Approximate values from a learned model for known or invented materials (not first-principles results):

Within ML-r2SCAN, FeAu6Al2 (P42/mnm) is found to have a Drude plasma frequency of 4.69 eV. Within ML-r2SCAN, Nb5Ni2Al (I4/mcm, no. 140) is found to have a Drude plasma frequency of 2.59 eV. Within ML-r2SCAN, TiNi2Ga3 (Cmmm) is found to have a Drude plasma frequency of 4.18 eV. TiV3CdNi2Ge (P-62m) was studied in ML-r2SCAN, from the Fermi surface, where its average unscreened plasma frequency equals 1.79 eV. V12NiSi3 (Cm, no. 8) was studied in ML-r2SCAN, where its Drude plasma frequency equals 2.02 eV. La3Ir2CuAl3 (P-62m, no. 189) was studied in ML-r2SCAN, where its Drude plasma frequency equals 3.45 eV. Within ML-r2SCAN, Ga2Pt3Au3 (I-42m) is found to have a Drude plasma frequency of 4.92 eV. Within ML-r2SCAN, CoNiGa3 (Imma, no. 74) is found to have a Drude plasma frequency of 3.33 eV.